Surrogate-model predictions for known or invented materials (not first-principles results)

We ran ML-r2SCAN+rVV10 on Fm-3m GeTe(110) on I4/mmm K2MgH4(001) (remark: this method failed a lab check) and found that its work of separation is 0.23 J/m².
We ran ML-r²SCAN on the calcium iridium boride Ca2IrB10 (No. 229) and found that its bulk modulus is 177 GPa.
When a-Zn0.54Ga0.26Sn0.2Ox is calculated with ML-r²SCAN (remark: a learned potential made the glass), the static dielectric constant is 13.3.
We ran ML-r2SCAN+rVV10 with HSE06 band edges on the Sb(0001)–Sn-terminated orthorhombic perovskite-structured SrSnO3(010) interface and found that its electron barrier is 1.05 eV.
We ran ML-r2SCAN+rVV10 with HSE06 band edges on a KNbO3(100) (Amm2)/BaTe(100) (Fm-3m) heterostructure and found that its valence offset (film less substrate) is -2.62 eV.
When amorphous Ti0.73B0.15Ba0.12 alloy is calculated with ML-r²SCAN (remark: a learned potential made the glass), the formation energy is 0.04 eV/atom.
We ran an ML model of a dielectric-dependent hybrid with spin–orbit coupling on β-Ga1.5Al0.5O3/β-In0.5Al0.5GaO3, coherently strained to (010)-oriented β-In0.25Ga1.75O3 (remark: this method failed a lab check) and found that its electron barrier from the first layer into the second is -0.48 eV.
We ran ML-r2SCAN with HSE06 band edges on CdSe(0001) with a ZrZn overlayer (remark: this method failed a lab check) and found that its electron barrier is -0.43 eV.
When migration of the ruthenium interstitial in ruthenium germanide Ru2Ge (No. 62) (path: the easiest) is calculated with ML-r2SCAN on a learned potential's paths, the migration barrier is 0.66 eV.
When the interchange of one Mg atom and one Zn atom in magnesium zinc antimonide MgZn3Sb3 (No. 148) (charge: 0) is calculated with ML-r2SCAN+rVV10, the energy to exchange two nearby atoms is 0.23 eV.
We ran ML-r²SCAN on the (211) surface plane of silver gold oxide Ag4Au2O (No. 139) and found that its work function is 4.89 eV.
When the (11-20) surface of TbInO3 (P63cm) is calculated with ML-r²SCAN (remark: 4f levels left out), the ionization potential is 5.95 eV.
When 2L-La2SeI2 is calculated with ML-r2SCAN+rVV10 (remark: this method failed a lab check), the work of separation is 0.206 J/m².
We ran ML-r2SCAN+rVV10 on amorphous P59Te41 (remark: a learned potential made the glass) and found that its density is 4.32 g/cm³.
We ran ML-r2SCAN+rVV10 with HSE06 band edges on Nb3Te(110) (Pm-3n)/CaMoO4(001) (I4_1/a) (remark: this method failed a lab check) and found that its electron barrier is 0.43 eV.
We ran ML-r2SCAN+rVV10 on the (311) surface of SrCa3V2O12 (P21) and found that its ionization potential is 5.45 eV.